Estimated by a model fitted to DFT

Calculations on Ag on La's site next to Na on La's site in hexagonal La2O3 (P-3m1) with ML-HSE06 yield a binding energy (positive if they attract) (Ag_La(0) + Na_La(0) → Ag_La–Na_La(0)) of 0.92 eV. With ML-HSE06, we obtain for S(O)-Ta(Al) in alpha-Al2O3 a binding energy (positive if they attract) (Fermi level at mid-gap) of 0.3 eV. Calculations on As(Hf)-Ni(i) in ferroelectric orthorhombic HfO2 with surrogate HSE06 yield a binding energy (positive if they attract) (As_Hf(+1) + Ni_i(0) → As_Hf–Ni_i(+1)) of 1.04 eV. Calculations on P(N)-Cr(i) in GaN with ML-predicted HSE06 yield a binding energy (positive if they attract) (P_N(0) + Cr_i(+1) → P_N–Cr_i(+1)) of 0.32 eV.